Surrogate-model predictions

When Cd-vacancy-assisted migration of Cd-site Nb in cubic cadmium(II) telluride (CdTe) (space group F$\bar{4}$3m) (zinc-blende, q = -1) is calculated with surrogate r2SCAN meta-GGA, the migration barrier is 1.46 eV.
We ran surrogate r2SCAN meta-GGA on diffusion of interstitial Ge in cubic aluminium arsenide (AlAs) (space group F$\bar{4}$3m) (zinc-blende, q = 0) and found that its migration barrier is 0.97 eV.